Estimates, from a fitted model

Each compound, then its ML-estimated Debye temperature θ_D [K]
Mn1.596Be1.064B2Rh5 400
Al2Rh 470
YInAs2 260
WO2.81F0.19 370
V6Cl4O2 300
LiInAs2S6 230
Li3Ca2SbO6 550
Cu2.9Ag0.1SbSe4 230
HfNbCl [No. 229] 260
Au4Ni7As6 240
gadolinium monoxide 370
Nb0.76Zr0.24 230
Sr0.85Al0.2P12Ir3.8 420
TmSc6Sn6 300
PdTe0.4Bi0.6 160
Zr2Pt0.6Fe0.4 230
Li3Zn2AsO6 470
AlFeSi 620
CeMn4Sb12 250
AgErEuSe3 200
Ca0.94Pr0.06B6 820
BaZrTe2.1Se0.9 190
GdSi2Pt 330
Mo5P0.2B2.8 560
GeO1.5S0.5 330
Eu5Cd4Sb6 190
Ca0.5Eu0.5B6 750
Ti3Al0.77Ga0.23 470
Tm2Ni2Sb 240
Yb2FeTe4 170
Fe1.8Co0.2B 600
Al2Ir 410